Surrogate-model predictions for possibly hypothetical materials (not simulated directly).

## cubic In4GeS4 (space group Pa-3), P substitutional on Ge (P_Ge)
an ML model of the study of a defect (r²SCAN, against HSE06's band edges) results
remark: further charges may be stable
ΔH_f of the defect at E_F = E_VBM + E_g/2 in its most favorable growth limit: -0.16 eV

## SmSF(001)/AlN(11-20)
ML-r²SCAN+rVV10 with HSE06 band edges results
remark: 4f levels left out
valence-band edge of SmSF above that of AlN: 0.43 eV

## trigonal Y3Ti8Co2Rh3 (space group P-3m1)
ML-DFT (r2SCAN) results
ω_p: 2.08 eV

## monolayer WSi2N4 on Zr(0001)
ML-r²SCAN+rVV10 results
unrelaxed work of separation W_sep: 0.79 J m⁻²

## amorphous Ge30Sb8Se62
ML-DFT (r2SCAN) results
remark: a learned potential made the glass
static relative permittivity: 12.4

## ZrNb4Ir5 (space group P4/mmm), (001) surface
ML-RPBE results
E_ad of H using RPBE: -0.57 eV

## NiB/ZnO(000-1) contact
ML-DFT (r2SCAN) results
specific interfacial energy: 0.87 J m⁻²

## tetragonal Ag2MgSnTe4 (space group I-42m), (001) surface, from the bulk band edges
ML-hybrid DFT (HSE06) results
ionization energy: 5.24 eV

## tetragonal Cu8Be15As8BTe32 (space group P-4)
ML-HSEsol results
heat of formation: -0.23 eV atom⁻¹

## IrO2(110)/monolayer Bi2Se3 contact
ML-r²SCAN+rVV10 results
unrelaxed work of separation W_sep: 1.09 J m⁻²

## Tl2ZnBr3Cl (space group P21/m)
ML-r²SCAN+rVV10 results
m_h: 1.19 m_e

## Tl(0001) on V-ended V3Si(001) (A15 structure)
ML-r²SCAN+rVV10 results
remark: this method failed a lab check
work of separation (WoS): 1.88 J m⁻²

## monoclinic V2Pd5Pt4 (space group P2/m)
ML-DFT (r2SCAN) results
ω_p: 3.24 eV

## amorphous Si29Ti2.7Al2O66.3
ML-DFT (r2SCAN) results
remark: a learned potential made the glass
formation energy per atom (ΔE_f): -2.94 eV atom⁻¹

## LuMg2N2 (space group P31m)
ML-r²SCAN+D4 results
estimated energy gap: 0.00 eV

## cubic Mg5Au4Ge4 (space group P-43m)
ML-DFT (r2SCAN) results
bulk modulus K: 81 GPa

## CdS2 (space group Pa-3), (210) surface
ML-DFT (r2SCAN) results
ionization energy: 5.30 eV

## monoclinic K2CuF5 (space group C2/c)
ML-hybrid DFT (HSE06) results
estimated energy gap: 3.65 eV

## LiBa2Cu (space group P63/mmc), (0001) surface
ML-DFT (r2SCAN) results
work function φ: 2.50 eV

## cubic ordered Hf0.25Ti0.75C (space group Pm-3m), (Ti_Hf + Hf_Ti) defect complex, charge: 0
ML-DFT (r2SCAN) results
formation energy of a close antisite pair: -0.09 eV

## Ca2Fe2O5 (space group P-3m1)
ML-DFT (r2SCAN) results
remark: without LO-TO splitting
highest phonon wavenumber at q = 0 (without LO–TO splitting): 712 cm⁻¹

## tetragonal Li2CdO2 (space group P41212), (302) surface
ML-DFT (r2SCAN) results
ionization energy: 4.73 eV

## RbMgVO4 (space group Pnma), interstitial H
ML-hybrid DFT (HSE06) results
remark: further charges may be stable
(+/0) thermodynamic transition level above the valence band edge: 3.30 eV

## cubic EuF2
ML-hybrid DFT (HSE06) results
estimated energy gap: 2.61 eV

## monoclinic Al3Ga4Si4Sb4As3 (space group C2/c), S substitutional on Sb (S_Sb), growth conditions most conducive to defect formation
ML-r²SCAN+rVV10 with HSE06 band edges results
remark: further charges may be stable
midgap formation energy: 1.69 eV

## rhombohedral ZnMnSe2O6 (space group R3)
ML-r²SCAN+U results
bulk modulus K: 59 GPa

## tetragonal Ca2Ni4PtSi3 (space group P-4m2)
ML-DFT (r2SCAN) results
ω_p: 4.45 eV

## triclinic LaAlZnBi2O9 (space group P-1)
ML-r²SCAN and HSE06 results
static dielectric constant: 17.1

## monoclinic MgReN3 (space group P21)
ML-DFT (r2SCAN) results
clamped-ion permittivity ε_∞ computed with the r2SCAN functional: 5.28

## Na4MgSb2Se6 (space group C2)
ML-DFT (r2SCAN) results
average LTC at 300 K excluding isotope scattering, from r2SCAN Boltzmann transport calculations: 0.83 W m⁻¹ K⁻¹

## Nb(110)/diamond-type C(001) interface
ML-r²SCAN+rVV10 with HSE06 band edges results
Schottky barrier height for electrons: 4.18 eV

## orthorhombic Sc2Y3Si4 (space group Pnma), (010) surface
ML-DFT (r2SCAN) results
work function φ: 4.56 eV